Estimated by a model fitted to DFT

Calculations on Cd₂GeAs₄(001) on top of CaO(100) with estimated r²SCAN+rVV10 yield a work per unit area to separate the interface into two free surfaces of 0.41 J/m². With estimated r²SCAN+rVV10, we obtain for Pt₃Ge(101) on top of Tm₂O₂S(0001) (remark: this method failed a lab check: work of separation) a work per unit area to separate the interface into two free surfaces of 1.35 J/m². Calculations on In(101) on top of V₂AlC(0001) with estimated r²SCAN+rVV10 yield a work per unit area to separate the interface into two free surfaces of 2.93 J/m². With estimated r²SCAN+rVV10, we obtain for ErMg(110) on top of Si₂N₂O(110) (remark: this method failed a lab check: work of separation) a work per unit area to separate the interface into two free surfaces of 2.95 J/m². Calculations on NbTe₂(201̄) on top of CoPt(001) with estimated r²SCAN+rVV10 yield a work per unit area to separate the interface into two free surfaces of 1.67 J/m². Calculations on CuMnAs(100) on top of hexagonal ZnS(101̄0) with estimated r²SCAN+rVV10 (remark: this method failed a lab check: work of separation) yield a work per unit area to separate the interface into two free surfaces of 1.08 J/m². Calculations on PaIr₃(111) on top of Au(100) with estimated r²SCAN+rVV10 yield a work per unit area to separate the interface into two free surfaces of 3.21 J/m². With estimated r²SCAN+rVV10, we obtain for InBi(102) on top of Rb₂Se(111) (remark: this method failed a lab check: work of separation) a work per unit area to separate the interface into two free surfaces of 0.44 J/m². With estimated r²SCAN+rVV10, we obtain for As(0001) on top of Bi₂O₂Se(112) (remark: this method failed a lab check: work of separation) a work per unit area to separate the interface into two free surfaces of 0.44 J/m². With estimated r²SCAN+rVV10, we obtain for Nb₅N₆(101̄2) on top of NbGa₃(101) a work per unit area to separate the interface into two free surfaces of 2.61 J/m². Calculations on RbAgO(101) on top of InF₃(011̄2) with estimated r²SCAN+rVV10 yield a work per unit area to separate the interface into two free surfaces of 0.54 J/m². With estimated r²SCAN+rVV10, we obtain for AgGaSe₂(101) on top of AlInP₂(100) [zincblende (110)] a work per unit area to separate the interface into two free surfaces of 0.76 J/m². With estimated r²SCAN+rVV10, we obtain for Cu₃Au(100) on top of GeSe(100) (remark: this method failed a lab check: work of separation) a work per unit area to separate the interface into two free surfaces of 1.43 J/m². Calculations on WC(101̄1) on top of fcc Co(111) with estimated r²SCAN+rVV10 yield a work per unit area to separate the interface into two free surfaces of 4.6 J/m². With estimated r²SCAN+rVV10, we obtain for Pnnm Pd2B(010) on Fm-3m NdS(100) a work per unit area to separate the interface into two free surfaces of 1.74 J/m². Calculations on Dy(101̄1) on top of Zr₃Te(101) with estimated r²SCAN+rVV10 yield a work per unit area to separate the interface into two free surfaces of 2.25 J/m².